# ML estimates for materials that may not exist (not simulated directly)

formula & symmetry & method & shear modulus G [GPa] \\
\hline
Br7 F48 Fe7 Hg1 Tc1 & P-1 & ML-r2SCAN+rVV10 & 11.4 \\
Bi3 S8 Zr2 & Imm2 & ML-r2SCAN & 14.4 \\
Ag2 Ca3 Zn1 & P4/mmm & ML-r2SCAN & 19.0 \\
Ge1 Pt2 Ti1 & P4mm & ML-r2SCAN & 61 \\
Nb4 S4 Ti1 & I4/m & ML-r2SCAN & 65 \\
Mn2 N1 Ti1 & P63/mmc & ML-PBEsol & 125 \\
V6MnSi & P4/mmm & ML-r2SCAN & 77 \\
B1 Co1 Zn1 & P-1 & ML-r2SCAN & 82 \\
Ga4 Mg4 Pt4 Si1 & C2/m & ML-r2SCAN & 36.2 \\
Ge4 Si6 Sn3 & Cm & ML-r2SCAN & 49 \\
Cd7 Ni2 Pr6 Sn7 & Imm2 & ML-r2SCAN & 38.5 \\
Br1 Gd1 Sr1 & P21/m & ML-r2SCAN+rVV10 & 12.4 \\
Ga18 Mg4 Os2 Sr7 Ta2 & Immm & ML-r2SCAN & 41.3 \\
Ga1 Rh4 Zn2 Zr1 & P4/mmm & ML-PBEsol & 85 \\
ordered K1.5Na0.5MoO4 & C2/c & ML-r2SCAN & 15.4 \\
Er6C3B2 & P-3m1 & ML-r2SCAN & 44.8 \\
Ag1 Rh4 Sn4 Te4 & I4mm & ML-r2SCAN+rVV10 & 46.7 \\
Bi2 N3 Si4 & P21/c & ML-r2SCAN & 32.2 \\
K3 Mg2 Pa1 S6 & C2/m & ML-r2SCAN & 26.6 \\
LaBa2VN4 & Pmn21 & ML-r2SCAN & 18.7 \\
Sc16IrC8 & P-3m1 & ML-r2SCAN & 42.0 \\
Sc3 Si2 Zr1 & R32 & ML-r2SCAN & 55 \\
In1 Si1 Te1 & Imm2 & ML-r2SCAN+rVV10 & 18.4 \\
BaLa2Fe14Ru36 & P31c & ML-r2SCAN & 84 \\